Surrogate-model predictions

formula, space group, case, functional, result
ZB gallium arsenide, -, (Cr_{i} + Be_{Ga}) complex, ML-estimated HSE, binding energy (positive if they attract) (Be_Ga(-1) + Cr_i(+2) → Be_Ga–Cr_i(+1)) 0.86 eV
wurtzite GaN, P63mc, interstitial Ga next to interstitial Li, ML-estimated HSE, binding energy (positive if they attract) (Ga_i(+1) + Li_i(+1) → Ga_i–Li_i(+2)) -0.11 eV
diamond cubic Si, Fd-3m, Ca on Si's site next to S on Si's site, ML-estimated HSE, binding energy (positive if they attract) (Ca_Si(0) + S_Si(+2) → Ca_Si–S_Si(+2)) 1.83 eV
4H-silicon carbide, -, (Be_{i} + F_{C}) complex, ML-estimated HSE, binding energy (positive if they attract) (between neutral defects) 2.18 eV
hafnium oxide, No. 29, (Be_{i} + Mn_{Hf}) complex, ML-HSE, binding energy (positive if they attract) (between neutral defects) 5 eV
alpha-Al2O3, R-3c, Li on Al's site next to Lu on Al's site, ML-estimated HSE, binding energy (positive if they attract) (Li_Al(-2) + Lu_Al(0) → Li_Al–Lu_Al(-2)) 0.23 eV
IGZO, No. 10, "(Hf_{In} + Ag_{Ga}) complex, an ordered alloy", ML-predicted HSE, binding energy (positive if they attract) (Fermi level at the conduction band's bottom) 0.76 eV